- monoclinic Ca2CoCrO6 [P21/c, no. 14]: ML-r2SCAN+U and PBEsol+U refractive index anisotropy (Δn) 0.148
- SrMg2Rh [P21/c]: ML-r²SCAN reflectivity at 550 nm 56.3 %
- orthorhombic Sr2CaMoN4 [Fddd, no. 70]: ML-r²SCAN F_vib including zero-point energy at 100 K 55.9 meV per atom
- K4MgAs2 [R-3m], K on Mg's site, in the growth that favours it most: ML-r2SCAN+rVV10 with HSE06 band edges (remark: further charges may be stable) E_form at the VBM (q = +1) -0.02 eV
- C4H4BrN3 [Cmce]: ML-r2SCAN+rVV10 electron density-of-states effective mass 5.5 m0
- ScPS [P4/nmm]: ML-r²SCAN ε2^inter(1.5 eV) 7.3
- orthorhombic CsNa2TeCl [Cmcm, no. 63]: ML-r2SCAN+rVV10 density 3.35 g/cm3
- triclinic PoZr3O8 [P1, no. 1]: ML-r²SCAN predicted minimum direct band gap 3.31 eV